Calculated results with some random noise added

With approximate HSE06, we obtain for a complex of one F atom in an interstitial position and Mg at a site normally held by Si at nearest-neighbour separation in alpha-quartz SiO2 (remark: Mg_Si–F_i(+2) can rearrange into a lower defect; the host may rearrange around Mg_Si–F_i(+2); Mg_Si–F_i can rearrange into a lower defect; the host may rearrange around Mg_Si(+1); a lower state of Mg_Si(+1) may be missing; F_i(+1) can rearrange into a lower defect; F_i can rearrange into a lower defect) a binding energy of the pair in charge state +2 of 1.11 eV.